ScCu/AlGaAs2(110) Schottky junction; ML-r2SCAN with HSE06 band edges (remark: this method failed a lab check); n-type Schottky barrier height 0.62 eV
As2 La1 Pd2 (I4/mmm, No. 139), (105) face; ML-r2SCAN; E_surf 0.81 J m-2
β-(AlxIn1−x)2O3 (x = 0.25)/β-(AlxGa1−x)2O3 (x = 0.375) interface, (010) orientation, at the in-plane lattice constant of β-Ga2O3; an ML model of a dielectric-dependent hybrid with spin–orbit coupling (remark: this method failed a lab check); VBO (β-Al0.5In1.5O3 relative to β-Al0.75Ga1.25O3) 0.25 eV
Y2MgTi2Sb3 (P4/mmm); ML-r2SCAN; enthalpy of formation -0.79 eV per atom
CdInSi2Ag2Te3S4 (P-1); ML-optB86b-vdW; estimated electronic band gap 0.08 eV
amorphous La0.61Al0.39O0.05N0.97; ML-r2SCAN+rVV10 (remark: a learned potential made the glass); gravimetric density 5.51 g/cm³
CsLi2Sb (P-3m1); ML-r2SCAN+rVV10 (remark: without LO-TO splitting); highest phonon wavenumber at q = 0 (without LO–TO splitting) 385 1/cm
ZnGeN2(010) deposited on Nb2O5(001); ML-r2SCAN+rVV10 (remark: this method failed a lab check); work of separation 1.55 J m-2
Dy2 Mn1 O7 Sb1 (Imma, No. 74); ML-r2SCAN+U; enthalpy of formation -2.89 eV per atom
YBO3 (P6322), (11-20) surface; ML-r2SCAN; E_surf 0.98 J m-2
K4 Rb2 S1 Te2 (Fm-3m, No. 225); ML-r2SCAN+rVV10; hole effective mass m_h* 4.7 m_0
amorphous As90Ti10 oxide; ML-r2SCAN (remark: a learned potential made the glass); formation energy per atom -1.90 eV per atom
amorphous Co85Fe10H5; ML-r2SCAN (remark: a learned potential made the glass; the modulus is about 15% above a fully relaxed glass's); E-modulus 153 GPa
C8H14N4O4 (R-3m); ML-r2SCAN; shear modulus μ 7.6 GPa
InxGa1−xSb (x = 0.1875)/InxAl1−xAs (x = 0.25) interface, (001) orientation, at the in-plane lattice constant of GaSb; ML-HSE06 with spin–orbit coupling (remark: this method failed a lab check); CBO (In0.25Al0.75As relative to In0.1875Ga0.8125Sb) 0.06 eV
Ag3 Bi1 Se3 (P2_13, No. 198); ML-r2SCAN; compression modulus 32.0 GPa